Estimates, from a fitted model

For each compound: ML-estimated band gap [eV]; ML-estimated polycrystalline bulk modulus [GPa]; ML-estimated modulus of rigidity [GPa]
C₂MgN₂O₂ is 5.3, 65, 35.4
As₃Mg₃Nd₇O₁₇Si₄ is 2.6, 114, 67
In0.54Fe0.46P is 0.38, 85, 43.5
AsFO₅Sn₃ is 2.7, 38.5, 23.1
copper silver bromide Cu₀.₈Ag₀.₂Br is 2.8, 34.6, 9.9
zinc barium tin phosphide Zn₀.₂₆Ba₀.₇₄SnP₂ is 1.2, 52, 28.9
PbBi2As2O11 is 2.8, 74, 34.1
strontium yttrium cadmium phosphide Sr₆YCd₃P₇ is 1.5, 52, 32.9
copper cobalt iron sulfide CuCoFeS₄ is 0.32, 92, 37.3
Ag₅PS₂.₄Se₁.₆Cl₂ (Amm2, #38) is 2.4, 35.0, 10.0
thallium tin iodide Tl₄SnI₆ is 2.1, 16.6, 8.0
AgLaSe₄Si is 2.4, 43.0, 20.6
Ag₂CdS₄Si is 2.7, 61, 17.5
Ge₀.₄₃Sn₀.₅₇O₂ (P4₂/mnm, #136) is 3.9, 226, 114
niobium silver thallium selenide Nb₂AgTl₃Se₁₂ is 1.0, 27.3, 12.8
Br₆Li₂O₁₈Pt is 2.9, 25.4, 15.9